Machine-learning estimates, not calculations

Formula, Theory, Remark, Work of separation [J m⁻²]
Ag3Sn(021) on cubic GaN(110), surrogate r2SCAN+rVV10, this method failed a lab check: work of separation, 1.23
Bi2MgO6(101) on InBO3(10-11), surrogate r2SCAN+rVV10, -, 1.56
Ta(110)/Nb2C(0001) interface, surrogate r2SCAN+rVV10, "this method has passed no lab check, and failed one on pairs that react", 5.44
LuPd(111) on AuSn(10-11), surrogate r2SCAN+rVV10, -, 2.79
NdCd(110) on Bi2O2Se(103), surrogate r2SCAN+rVV10, this method failed a lab check: work of separation, 2.27
F-43m InP(111)B on P63mc CdS(0001)A, surrogate r2SCAN+rVV10, -, 2.02
hexagonal NbN(10-12) on SrAg5(0001), surrogate r2SCAN+rVV10, -, 2.34
TiRe(110) on TiC(100), surrogate r2SCAN+rVV10, -, 4.7
TiN(001)/GaPO4(01−12) interface, surrogate r2SCAN+rVV10, this method failed a lab check: a work of adhesion's change between two substrates, 0.81
I41/amd Sn(100) on Pnma IrGe(101), surrogate r2SCAN+rVV10, -, 1.89
RhSi(100) on CuAl2(211), surrogate r2SCAN+rVV10, -, 2.72
TiB2(0001) on HfO2(010) [Pbca], surrogate r2SCAN+rVV10, this method failed a lab check: work of separation, 3.55
MnPt(001) on ZnAl2O4(100), surrogate r2SCAN+rVV10, this method failed a lab check: work of separation, 2.76
Si(110) on CaCN2(11-20), surrogate r2SCAN+rVV10, -, 1.14
Ta(110) on KMgF3(110) (cubic perovskite structure), surrogate r2SCAN+rVV10, this method failed a lab check: a work of adhesion's change between two substrates, 0.79
ScAl3(110) on ZrGe(001), surrogate r2SCAN+rVV10, -, 2.13